Estimates for ideal, clean interfaces

Pm-3n Nb3Pt(110) on I41/amd Sn(101)
functional: estimated r²SCAN+rVV10
W_sep: 3.44 J m⁻²

LuMg (100) [Pm-3m] deposited on Ta₂AlC (0001) [P6₃/mmc]
functional: estimated r²SCAN+rVV10
W_sep: 3.57 J m⁻²

I4/mmm NbPd3(001) on P63/mmc Zr2InN(0001)
functional: estimated r²SCAN+rVV10
W_sep: 4.79 J m⁻²

Fm-3m GeTe(110) on F-43m GaN(110)
functional: estimated r²SCAN+rVV10
W_sep: 0.75 J m⁻²

ZrSi₂ (021) [Cmcm] deposited on Tl (10-10) [P6₃/mmc]
functional: estimated r²SCAN+rVV10
W_sep: 1.1 J m⁻²

Pt (111)/BiOCl (001) stack
functional: estimated r²SCAN+rVV10
remark: this method failed a lab check: a work of adhesion's change between two substrates
W_sep: 0.47 J m⁻²

BaAg₅ (10-10) [P6/mmm] deposited on MoSe₂ (0001) [P6₃/mmc]
functional: estimated r²SCAN+rVV10
remark: this method failed a lab check: work of separation
W_sep: 0.89 J m⁻²

Fm-3m Co2MnGa(110) on I4/mcm CoSn2(100)
functional: estimated r²SCAN+rVV10
W_sep: 2.24 J m⁻²

YAg (111) [Pm-3m] deposited on TaB (111) [Cmcm]
functional: estimated r²SCAN+rVV10
W_sep: 2.98 J m⁻²

Immm V3B4(110) on F-43m BN(110)
functional: estimated r²SCAN+rVV10
remark: this method failed a lab check: work of separation
W_sep: 2.08 J m⁻²

Rh (110) [Fm-3m] deposited on GaS (0001) [P6₃/mmc]
functional: estimated r²SCAN+rVV10
remark: this method failed a lab check: work of separation
W_sep: 1.26 J m⁻²

Mo₂C (101) [Pbcn] deposited on Co₂MnSi (111) [Fm-3m]
functional: estimated r²SCAN+rVV10
W_sep: 4.81 J m⁻²

MoGe₂ (001) [Pnma] deposited on Cu (111) [Fm-3m]
functional: estimated r²SCAN+rVV10
W_sep: 2.99 J m⁻²

BaCl₂ (100) [Pnma] deposited on ZnSb₂O₆ (100) [P4₂/mnm]
functional: estimated r²SCAN+rVV10
W_sep: 0.84 J m⁻²

I4/mmm TiGa3(112) on Im-3m Li(110)
functional: estimated r²SCAN+rVV10
W_sep: 1.77 J m⁻²

LaMg (110) [Pm-3m] deposited on Rb₂S (111) [Fm-3m]
functional: estimated r²SCAN+rVV10
remark: this method failed a lab check: work of separation
W_sep: 0.37 J m⁻²

Im-3m Ta(100) on Fm-3m TaC(100)
functional: estimated r²SCAN+rVV10
W_sep: 5.3 J m⁻²

P21/m TaSe3(10-1) on Fm-3m LiI(110)
functional: estimated r²SCAN+rVV10
remark: this method failed a lab check: work of separation
W_sep: 0.2 J m⁻²

TbZn (100) [Pm-3m] deposited on YPt₃ (100) [Pm-3m]
functional: estimated r²SCAN+rVV10
W_sep: 4.41 J m⁻²

NdZn (100) [Pm-3m] deposited on FeNi₃ (111) [Pm-3m]
functional: estimated r²SCAN+rVV10
W_sep: 3.23 J m⁻²

Sr (10-11) [P6₃/mmc] deposited on Pt (111) [Fm-3m]
functional: estimated r²SCAN+rVV10
W_sep: 3.08 J m⁻²

LaTaO₄ (100) [P2₁/c] deposited on Sr₂TiO₄ (001) [I4/mmm]
functional: estimated r²SCAN+rVV10
W_sep: 1.4 J m⁻²

P4/mbm V3B2(100) on P2/c LuTaO4(010)
functional: estimated r²SCAN+rVV10
remark: this method failed a lab check: work of separation
W_sep: 1.52 J m⁻²

YSi₂ (001) [I4₁/amd] deposited on TiIr₃ (100) [Pm-3m]
functional: estimated r²SCAN+rVV10
W_sep: 6.5 J m⁻²

LaInO₃ (100) [Pnma] deposited on LaYO₃ (100) [Pnma]
functional: estimated r²SCAN+rVV10
W_sep: 2.6 J m⁻²

F-43m NiMnSb(100) on P42/mnm TaO2(100)
functional: estimated r²SCAN+rVV10
W_sep: 1.52 J m⁻²

Ti₈C₅ (0001) [R-3m] deposited on Ti₃AlC₂ (0001) [P6₃/mmc]
functional: estimated r²SCAN+rVV10
W_sep: 5.41 J m⁻²

BaO (100) [Fm-3m] deposited on LaCuOS (102) [P4/nmm]
functional: estimated r²SCAN+rVV10
W_sep: 0.98 J m⁻²

TaN (10-11) [P-6m2] deposited on CuRhO₂ (01-12) [R-3m]
functional: estimated r²SCAN+rVV10
remark: this method failed a lab check: work of separation
W_sep: 3.71 J m⁻²

ZrIr₃ (111) [Pm-3m] deposited on Ca (110) [Fm-3m]
functional: estimated r²SCAN+rVV10
W_sep: 2.57 J m⁻²

LuIr₂ (110) [Fd-3m] deposited on LaAlO₃ (11-20) [R-3c]
functional: estimated r²SCAN+rVV10
remark: this method failed a lab check: work of separation
W_sep: 1.9 J m⁻²

Fm-3m YSb(100) on C2/m TiO(20-1)
functional: estimated r²SCAN+rVV10
W_sep: 1.24 J m⁻²